Surrogate-model predictions

We ran surrogate r2SCAN+rVV10 on the trigonal IrGe4(0001)/orthorhombic IrSi(010) interface and found that its separation work is 2.9 J m⁻².

We ran surrogate r2SCAN+rVV10 on Pnnm InS(010) on Pnma SnS(100) and found that its separation work is 0.4 J m⁻².

When the cubic LaZn(110)/tetragonal Nb21S8(110) interface is calculated with surrogate r2SCAN+rVV10, the separation work is 3 J m⁻².

When Pnma Ir2Si(001) on F-43m AlP(110) is calculated with surrogate r2SCAN+rVV10 (remark: this method failed a lab check: work of separation), the separation work is 2.7 J m⁻².

We ran surrogate r2SCAN+rVV10 on R3m InSe(0001) on Pnma LaYO3(110) and found that its separation work is 0.3 J m⁻².

We ran surrogate r2SCAN+rVV10 on Pnma CoB(001) on Pm-3m LaPb3(111) and found that its separation work is 2.5 J m⁻².

We ran surrogate r2SCAN+rVV10 on the cubic Co(100)/cubic MgAl2O4(100) interface (remark: this method failed a lab check: work of separation) and found that its separation work is 1.7 J m⁻².

We ran surrogate r2SCAN+rVV10 on an Ag(001) coating on Bi2O3(−101) (remark: this method failed a lab check: a work of adhesion's change between two substrates) and found that its ideal work of separation (W_sep) is 0.8 J m⁻².

When the cubic LaMg2(110)/cubic Al(111) interface is calculated with surrogate r2SCAN+rVV10, the separation work is 2 J m⁻².

We ran surrogate r2SCAN+rVV10 on the orthorhombic GdAlO3(001)/cubic ZnTe(110) interface and found that its separation work is 0.6 J m⁻².

When C2/c Nb2O5(001) on C2/m Sc2Si2O7(110) is calculated with surrogate r2SCAN+rVV10, the separation work is 0.9 J m⁻².

We ran surrogate r2SCAN+rVV10 on the monoclinic NbTe2(10-1)/rhombohedral ZnCO3(10-14) interface (remark: this method failed a lab check: work of separation) and found that its separation work is 0.3 J m⁻².

We ran surrogate r2SCAN+rVV10 on the tetragonal Pt2Si(112)/orthorhombic P2O5(100) interface (remark: this method failed a lab check: work of separation) and found that its separation work is 0.2 J m⁻².

We ran surrogate r2SCAN+rVV10 on the cubic Co2MnGe(100)/cubic Pd3Sn(100) interface and found that its separation work is 4.6 J m⁻².

When the hexagonal AlN(10-10)/rhombohedral RbLuS2(10-11) interface is calculated with surrogate r2SCAN+rVV10, the separation work is 0.7 J m⁻².

When the cubic ScRh3(111)/tetragonal BiOCl(001) interface is calculated with surrogate r2SCAN+rVV10 (remark: this method failed a lab check: work of separation), the separation work is 0.8 J m⁻².

We ran surrogate r2SCAN+rVV10 on the cubic Cs2PtCl6(110)/cubic K2PtCl6(100) interface and found that its separation work is 0.1 J m⁻².

When the hexagonal Pt2Ge(10-10)/orthorhombic Zr2Se(110) interface is calculated with surrogate r2SCAN+rVV10, the separation work is 3.9 J m⁻².

We ran surrogate r2SCAN+rVV10 on the hexagonal Cd(0001)/tetragonal NbRu(101) interface and found that its separation work is 2.4 J m⁻².

We ran surrogate r2SCAN+rVV10 on Pbcn Rh2O3(001) on Fd-3m C(110) and found that its separation work is 3.7 J m⁻².

We ran surrogate r2SCAN+rVV10 on the tetragonal Pd4Se(100)/cubic DyH2(110) interface and found that its separation work is 3.1 J m⁻².

We ran surrogate r2SCAN+rVV10 on the orthorhombic InPO4(011)/orthorhombic Bi2SiO5(100) interface and found that its separation work is 1.4 J m⁻².

When the cubic Cu(100)/tetragonal TiAl(101) interface is calculated with surrogate r2SCAN+rVV10, the separation work is 3.7 J m⁻².

We ran surrogate r2SCAN+rVV10 on the orthorhombic RuB2(110)/tetragonal IrO2(100) interface and found that its separation work is 3.5 J m⁻².

We ran surrogate r2SCAN+rVV10 on P4/mmm BaNb4O6(100) on F-43m VFeSb(100) (remark: this method failed a lab check: work of separation) and found that its separation work is 2.8 J m⁻².

We ran surrogate r2SCAN+rVV10 on the tetragonal PdHg(101)/hexagonal La10Si8O3(10-10) interface and found that its separation work is 2.1 J m⁻².

We ran surrogate r2SCAN+rVV10 on P63/mmc WB2(0001) on P63/mmc Zr3Al3C5(0001) and found that its separation work is 3.5 J m⁻².

When the cubic Th(100)/cubic TiNiSn(100) interface is calculated with surrogate r2SCAN+rVV10 (remark: this method failed a lab check: work of separation), the separation work is 2.6 J m⁻².

We ran surrogate r2SCAN+rVV10 on the orthorhombic SrSn(001)/monoclinic Ga2Se3(010) interface (remark: this method failed a lab check: work of separation) and found that its separation work is 1.1 J m⁻².

When Fm-3m ScAs(100) on F-43m CdTe(110) is calculated with surrogate r2SCAN+rVV10 (remark: this method failed a lab check: work of separation), the separation work is 0.4 J m⁻².

When the rhombohedral LaCuO3(10-14)/tetragonal CaWO4(001) interface is calculated with surrogate r2SCAN+rVV10 (remark: this method failed a lab check: work of separation), the separation work is 0.8 J m⁻².

We ran surrogate r2SCAN+rVV10 on the orthorhombic CaAg(001)/hexagonal Ti(10-10) interface and found that its separation work is 2.2 J m⁻².